Q: What does ML-r2SCAN+SOC give for tetragonal KTaF₆ (potassium hexafluorotantalate(V)) (P4₂/mcm, no. 132)?
A: The r2SCAN+SOC band gap is 7.07 eV.

Q: What does ML-r2SCAN+SOC give for orthorhombic PdBaO₃ (Pnma, no. 62)?
A: The r2SCAN+SOC band gap is 1.42 eV.

Q: What does ML-r2SCAN+SOC give for orthorhombic TeAs₂PbSe₄S₃ (Imm2, no. 44)?
A: The r2SCAN+SOC band gap is 1.02 eV.

Task: estimate the ML-r2SCAN+SOC result for monoclinic ThAg₂Na₂Te₄ (C2/m, no. 12).
Answer: r2SCAN+SOC band gap 0.84 eV

Q: What does ML-r2SCAN+SOC give for trigonal BeSrAsCl (P3m1, no. 156)?
A: The r2SCAN+SOC band gap is 1.88 eV.

Q: What does ML-r2SCAN+SOC give for C13H13O5PW (P-1)?
A: The r2SCAN+SOC band gap is 3.03 eV.

Task: estimate the ML-r2SCAN+SOC result for BaCaBr4 (R-3m).
Answer: r2SCAN+SOC band gap 4.86 eV

Task: estimate the ML-r2SCAN+SOC result for NiSb2Se4 (C2/m).
Answer: r2SCAN+SOC band gap 0.50 eV

Q: What does ML-r2SCAN+SOC give for CaCrNi3As2O11 (I212121)?
A: The r2SCAN+SOC band gap is 0.77 eV.

Task: estimate the ML-r2SCAN+SOC result for MgAl3SiO6(LaO3) (Pnma).
Answer: r2SCAN+SOC band gap 5.21 eV

Task: estimate the ML-r2SCAN+SOC result for monoclinic Pa₂TeO₈ (C2/m, no. 12).
Answer: r2SCAN+SOC band gap 2.58 eV

Task: estimate the ML-r2SCAN+SOC result for Li2PdBr4 (C2/m).
Answer: r2SCAN+SOC band gap 1.22 eV